Estimated by a model fitted to DFT

Calculations on In on Si's site next to Lu on Si's site in β-Si3N4 with ML-predicted HSE06 yield a binding energy (positive if they attract) (In_Si(0) + Lu_Si(0) → In_Si–Lu_Si(0)) of 0.42 eV.